Approximate values: calculated results with some random noise added.

Applied to Y on Hf's site next to a vacancy of O in HfSiO4 (I41/amd), approximate HSE06 hybrid DFT gives the metastable transition level below conduction band (0/-1) as about 3.88 eV.
Within approximate HSE06 hybrid DFT, the binding energy (positive if they attract) (Fermi level at the valence band's top) for the lithium–vacancy complex (Li_Mg–V_O) in rock-salt MgO comes to 1.2 eV.
In the approximate PBE0 description of Sc on Zr's site next to Ta on Zr's site in monoclinic ZrO2 (P21/c) (remark: the host may rearrange around Sc_Zr(+1)), the binding energy (positive if they attract) (Sc_Zr(+1) + Ta_Zr(+1) → Sc_Zr–Ta_Zr(+2)) is 0.00 eV.
Method: approximate r2SCAN meta-GGA; property: activation energy of diffusion; structure: vacancy-mediated cobalt diffusion on the platinum sublattice in Pt (Fm-3m, fcc) (remark: In r2SCAN the guest polarises the host, so that the supercell has 24 Bohr magnetons at the lowest form, and 20 at the saddle; The program warned of saddle_point at the lowest form or on the highest hop, so an electronic state may not be the lowest); value: about 1.63 eV.
For the unrelaxed work of separation for a-Al2O3 covered by largely disordered RuSr (remark: a learned potential made the glass), the approximate r2SCAN meta-GGA value is 3.49 J/m².
With exchange and correlation described by approximate r2SCAN meta-GGA, the migration barrier (within the (0 0 1) plane) for vacancy-mediated zinc diffusion on the titanium sublattice in Ti (P63/mmc, hcp) is about 0.67 eV.
The segregation energy (from the interior of Si0.25Ge0.75) for Pb in place of Ge or Si at the interface of Ge on Si0.25Ge0.75(001) (1.59×10¹⁴ per cm²) (remark: the alloy is an ordered stand-in), according to approximate HSE06 hybrid DFT, is about -0.06 eV.
Within the approximate r2SCAN+rVV10 with HSE06 band edges approximation, the electron barrier from the lower sheet into the upper for a GaSe/Sb2Te2Se van der Waals heterostructure takes the value about 0.74 eV.
